ML-r²SCAN+rVV10 gives a (011) slab of triclinic Ga6Sn4Ge2Se10S5 in P-1, No. 2 (from the bulk band edges) an ionization potential (IP) of 5.54 eV.
ML-DFT-HSE06 predicts that the (012) surface of BaLaAuS3 in Fmm2 (from the bulk band edges) has an ionization potential (IP) of 5.24 eV.